Estimates for ideal, clean interfaces

Nb₅Se₄(110)/CuBS₂(110); ML-predicted r2SCAN+rVV10 (remark: this method failed a lab check: work of separation); work of separation: 0.47 J/m²